Surrogate-model predictions

orthorhombic YF3, Hf diffusing interstitially, q = +4 | ML-predicted r2SCAN meta-GGA | migration barrier 2.31 eV
HfZrO4 (Pc), Al on Zr's site next to Si on Zr's site, an ordered alloy | ML-predicted HSE06 hybrid DFT | binding energy of the complex (energy released on pairing) for Al_Zr⁰ + Si_Zr⁺ -> (Al_Zr-Si_Zr)⁺ 0.59 eV
α-Al2O3 (R-3c), Ca on Al's site next to interstitial N | ML-estimated HSE06 hybrid DFT (remark: shallow levels aren't counted) | charge-state transition level (2-/-) referenced to the VBM 4.28 eV
4H-SiC, (Zn_Si–Ga_Si) defect complex | ML-HSE06 hybrid DFT | binding energy of the complex (energy released on pairing) for Fermi energy at the conduction band edge -1.01 eV